These calculated values have been blurred a little, so none is exact

approximate HSE06 predicts that substitutional P on the N site next to P at a site normally held by N in wurtzite GaN has a binding energy (positive if they attract) (between neutral defects) of -0.27 eV. approximate HSE06 gives C on the O sublattice next to Mg on the Hf sublattice in monoclinic HfO2 a binding energy (positive if they attract) (C_O(0) + Mg_Hf(-2) → C_O–Mg_Hf(-2)) of 0.32 eV. approximate HSE06 gives S at a site normally held by C immediately neighbouring the C_i defect in 4H-SiC a binding energy (positive if they attract) (S_C(+2) + C_i(-1) → S_C–C_i(+1)) of 1.35 eV.